# Surrogate-model predictions

1. interface of Al0.75In0.25P with Ge, pseudomorphic on Si(110): ML-HSE06 + SOC (remark: this method failed a lab check) electron barrier from In0.25Al0.75P into Ge 0.1 eV
2. interface of InP with InP0.375As0.625, pseudomorphic on GaSb(001): ML-HSE06 + SOC (remark: this method failed a lab check) electron barrier from InP into InAs0.625P0.375 -0.3 eV
3. interface of Ge0.34375Si0.65625 with Ge0.875Si0.125, pseudomorphic on Si(110): ML-HSE06 + SOC (remark: this method failed a lab check) electron barrier from Si0.65625Ge0.34375 into Si0.125Ge0.875 0.1 eV
4. interface of InP0.4375As0.5625 with GaP0.4375As0.5625, pseudomorphic on InP(001): ML-HSE06 + SOC (remark: this method failed a lab check) electron barrier from InAs0.5625P0.4375 into GaAs0.5625P0.4375 0.4 eV